Neural-network predictions (not first-principles results).

Calculations on Ba2SrMoO6 (Fm-3m, cubic) with ML-HSE06 yield an electronic permittivity of 4.11.
Calculations on MgCdZrS4 (Imma, orthorhombic) with ML-r²SCAN yield an electronic permittivity by r2SCAN of 6.51.
With ML-HSE06, we obtain for TiSb2O6F2 (P-3m1, trigonal) an electronic permittivity of 3.49.
With ML-r²SCAN, we obtain for Cs2TeO2(NO3)4 (P21/c) an electronic permittivity by r2SCAN of 2.53.
With ML-HSE06, we obtain for As6O6S2 (P-1) an electronic permittivity of 4.28.
Calculations on AcZrSbO6 (P-31c, trigonal) with ML-r²SCAN yield an electronic permittivity of 3.74.
With ML-r2SCAN+U and HSE06, we obtain for TiAs3O8 (P4/m, tetragonal) an electronic permittivity of 3.68.
With ML-r²SCAN, we obtain for Sr2YInS5 (Cmc21) an electronic permittivity of 5.36.
With ML-HSE06, we obtain for MgAl2S2Se2 (C2) an electronic permittivity of 4.57.
With ML-r²SCAN, we obtain for pyrochlore lanthanum stannate an electronic permittivity of 4.21.
Calculations on ScLu(BO3)2 (R3m, rhombohedral) with ML-HSE06 yield an electronic permittivity of 3.18.
With ML-r2SCAN and r2SCAN+rVV10, we obtain for Rb2KVS4 (Fddd, orthorhombic) an electronic permittivity of 3.65.
With ML-HSE06, we obtain for Mg4SnO5 (P21/c, monoclinic) an electronic permittivity of 4.04.
With ML-HSE06, we obtain for Zn2(CrO4)(TeO3) (P21, monoclinic) an electronic permittivity of 3.70.
With ML-r2SCAN+U and HSE06, we obtain for Hf4FeCoP8O31 (P-1) an electronic permittivity of 2.87.
Calculations on hexagonal gadolinium indate with ML-r²SCAN yield an electronic permittivity of 4.20.
Calculations on K3ZrCuSe5S3 (Pnma, orthorhombic) with ML-r²SCAN yield an electronic permittivity by r2SCAN of 5.72.
Calculations on Al4ZnS7 (P2221, orthorhombic) with ML-HSE06 yield an electronic permittivity of 4.45.
With ML-r²SCAN, we obtain for tribasic sodium phosphate (Na3PO4) (Pmn21, orthorhombic) an electronic permittivity of 2.19.
With ML-HSE06, we obtain for Ca6ScGa(BO3)6 (R-3) an electronic permittivity of 2.99.
Calculations on Na3AlAs2 (Ibam, orthorhombic) with ML-r²SCAN yield an electronic permittivity of 6.60.
Calculations on AcAlN2 (P3121) with ML-r²SCAN yield an electronic permittivity by r2SCAN of 5.96.
With ML-r2SCAN and r2SCAN+rVV10, we obtain for Mn4Ga10Te6Se13 (Imm2, orthorhombic) an electronic permittivity of 7.69.
Calculations on BaAgCrS3 (Cmcm, orthorhombic) with ML-HSE06 yield an electronic permittivity of 7.30.
With ML-r2SCAN+U and HSE06, we obtain for CaNiCoO(PO4)2 (Pm) an electronic permittivity of 4.49.
With ML-r²SCAN, we obtain for ScMoN3 (P21/m, monoclinic) an electronic permittivity of 8.2.
With ML-HSE06, we obtain for AgHg2AlSe4 (I-42m, tetragonal) an electronic permittivity of 7.69.
Calculations on Cd3AsSe4Br (P63mc, hexagonal) with ML-HSE06 yield an electronic permittivity of 6.53.
Calculations on K2PbZrS4 (Fddd) with ML-r²SCAN yield an electronic permittivity by r2SCAN of 5.12.
With ML-r²SCAN, we obtain for potassium osmate(VI) (K2OsO4) (Amm2, orthorhombic) an electronic permittivity by r2SCAN of 3.26.
With ML-HSE06, we obtain for full-Heusler Li2TlBi an electronic permittivity of 26.4.
With ML-HSE06, we obtain for CsNaSnSi5As6 (P21/m, monoclinic) an electronic permittivity of 7.52.